# ML estimates for known or invented materials

With ML-r²SCAN, we obtain for BaScIr2Ga2 (space group P4mm) a ħω_p of 3.07 eV. With ML-r²SCAN, we obtain for Cu15Ta3Nb2O20 (space group P-42m) a hole effective mass m_h* of 6.5 m_0. With ML-r²SCAN, we obtain for Pd4W (space group R-3m) a ħω_p of 6.05 eV. With ML-r²SCAN, we obtain for the (Ir_Tm + Tm_Ir) defect complex in Tm2Ir (space group Pnma) (charge: 0) a formation energy of a pair of neighbouring anti-site defects of 4.38 eV. With ML-r²SCAN, we obtain for a Ti8CO4(112) slab (space group P-4m2) an electron work function of 3.48 eV. Calculations on the (001) surface of BaCoSi2 (space group Cmcm) with ML-r²SCAN yield a surface energy of 0.81 J/m2. With ML-HSE06 on a learned potential's paths, we obtain for O migration by the vacancy mechanism in Ca2MgCrO6 (space group P21/c) (charge: -2, path: the easiest) a migration barrier of 0.81 eV. Calculations on calcium chromite (CaCr2O4) (space group P21/c) with ML-r2SCANh (remark: without LO-TO splitting) yield a highest optical phonon frequency at Γ of 722 cm⁻¹. Calculations on a ZrCuZn2(110) slab (space group F-43m) with ML-r²SCAN yield an electron work function of 4.32 eV. Calculations on La10Mg3Zr6O8F44 (space group C2/c) with ML-HSE yield an electronic part of the relative permittivity (ε_el) of 2.63. Calculations on InW2O6 (space group P42/mnm) with ML-r²SCAN yield a ΔE_f of -2.03 eV per atom. With ML-HSE, we obtain for CaLaAgTe2S (space group Cmcm) an estimated band gap of 1.54 eV. With ML-r2SCAN+rVV10, we obtain for non-crystalline Ga23.9Sn13.4O62.7 (remark: a learned potential made the glass) a density (d) of 5.88 g/cm^3. With ML-r²SCAN, we obtain for amorphous Si66K17P12Au5 oxide (remark: a learned potential made the glass) a static k value of 5.03. Calculations on a V3Te2O12(011) slab (space group Pbcn) with ML-RPBE yield a CO adsorption energy using the revised PBE functional of Hammer, Hansen and Nørskov of -0.30 eV. Calculations on La_Hg in MgHg2Se3 (space group Imm2) (in the growth that favours it most) with ML-r2SCAN+rVV10 with HSE06 band edges (remark: further charges may be stable) yield a formation energy (E_F = E_g/2) of 0.94 eV. Calculations on non-crystalline Sn28Nb4.6O67.4 with ML-r2SCAN+rVV10 (remark: a learned potential made the glass) yield a density (d) of 6.27 g/cm^3. With ML-r2SCAN+rVV10, we obtain for RbNa3Ca4Br12 (space group Im-3) an estimated band gap of 5.10 eV. Calculations on amorphous Al72Si12Mg10Ti6 oxide with ML-r²SCAN (remark: a learned potential made the glass) yield a formation energy per atom (ΔE_f) of -3.08 eV per atom. With ML-r2SCAN+rVV10, we obtain for a Ge2SiO6(110) slab (space group C2/c) a surface energy of 0.84 J/m2. With ML-r2SCAN+rVV10 with HSE06 band edges, we obtain for a P-6m2 tungsten mononitride (0001)/I4/mmm K2MgH4(001) stack (remark: this method failed a lab check) a Schottky barrier Φ_n of 2.38 eV. With ML-r2SCAN with HSE06 band edges, we obtain for Zr_Y in Cs3Y(PO4)2 (space group P21) (remark: further charges may be stable) a donor level (1+/0) above E_v of 5.23 eV. Calculations on Rh_B in BaSb2B2O7 (space group R32) with ML-r2SCAN with HSE06 band edges (remark: further charges may be stable) yield an acceptor level (0/1−) above E_v of 2.63 eV. With ML-r²SCAN, we obtain for Zr4SiAs (space group P4/mcc) an electrical resistivity at 300 K of 26.4 micro-ohm cm.